# Neural-network predictions for possibly hypothetical materials (not first-principles results)

an ML model of the study of adsorption in HSE06+D4 (starting from r²SCAN's structures) run on Bi2GeO5 (Cmc21), (010) surface finished: adsorption energy of H by HSE06+D4 = 0.31 eV
an ML model of the study of adsorption in HSE06 (starting from r²SCAN's structures) run on CoTcSr2 (Fm-3m), (210) face finished: adsorption energy of OH by HSE06 = -1.83 eV
an ML model of the study of adsorption in HSE06+D4 (starting from r²SCAN's structures) run on FeTbC2 (Amm2), (001) face finished: adsorption energy of O by HSE06+D4 = -1.57 eV
ML-RPBE run on Hf6NiGe2Ir2Pt4 (P4/mbm), (211) face finished: adsorption energy of H by RPBE = -0.69 eV
ML-RPBE run on Ni2Pr2Mn (Cmmm), (010) face finished: adsorption energy of OH by RPBE = -1.65 eV
ML-BEEF-vdW, on RPBE's structures run on BeMgSi2P4 (I-4), (121) face finished: adsorption energy of O by BEEF-vdW = -0.83 eV
an ML model of the study of adsorption in HSE06+D4 (starting from r²SCAN+rVV10's structures) run on LaIr2As (Cmcm), (131) surface finished: adsorption energy of S by HSE06+D4 = -2.41 eV
ML-RPBE run on Pt6Ir15Ag5Zn18 (P-3m1), (0001) face finished: adsorption energy of H by RPBE = -0.09 eV
ML-RPBE run on Lu5YN4 (P-3m1), (10-10) surface finished: adsorption energy of OH by RPBE = -2.72 eV
ML-RPBE run on Ca2S7Au (Amm2), (001) face finished: adsorption energy of OH by RPBE = 0.54 eV
an ML model of the study of adsorption in HSE06+D4 (starting from r²SCAN's structures) run on V2RhSn2 (Cmce), (021) surface finished: adsorption energy of H by HSE06+D4 = -0.85 eV
an ML model of the study of adsorption in HSE06 (starting from r²SCAN+rVV10's structures) run on NaErGa2S6 (P-1), (011) surface finished: adsorption energy of CO by HSE06 = -0.37 eV
an ML model of the study of adsorption in HSE06 (starting from r²SCAN's structures) run on V6Ge2O (P4/mnc), (101) face finished: adsorption energy of H by HSE06 = -1.20 eV
ML-RPBE run on Sr2Hf2Ta9As5 (P2/c), (010) surface finished: adsorption energy of OH by RPBE = -1.49 eV
ML-r2SCAN meta-GGA run on Ni2Sb3O (P-3m1), (0001) face finished: adsorption energy of O by r2SCAN = 1.43 eV
an ML model of the study of adsorption in HSE06 (starting from r²SCAN's structures) run on AlSc2N (P63/mmc), (10-12) face finished: adsorption energy of N by HSE06 = -2.36 eV